{"formula": "Cs₂PaNpS₄ (cesium protactinium neptunium sulfide)", "sg": "P2/m", "xc": "ML-DFT-PBEsol", "ρ(300 K) [μΩ cm]": 69}
{"formula": "AlB2-type gadolinium disilicide", "xc": "ML-DFT-r2SCAN", "ρ(300 K) [μΩ cm]": 28.4}
{"formula": "V₃RhBe₃B₂ (vanadium rhodium beryllium boride)", "sg": "P-62m", "xc": "ML-DFT-r2SCAN", "ρ(300 K) [μΩ cm]": 65}
{"formula": "Y-Sc-Pd compound Y₅Sc₄Pd₄", "sg": "I4/m", "xc": "ML-DFT-r2SCAN", "ρ(300 K) [μΩ cm]": 163}